Values estimated by a neural network for materials that may not exist (not simulated directly).

Calculations on the Ru–Y exchange defect in yttrium ruthenium selenide (YRuSe3) in Pnma (charge: 0) with ML-r²SCAN yield an energy to exchange two nearby atoms of 2.94 eV.
Calculations on Ti4Cd2AlC2Bi in P-3m1 with ML-r2SCAN+rVV10, quasi-harmonic to first order yield a mean linear thermal expansion at 300 K by r2SCAN of 10.9 10⁻⁶/K.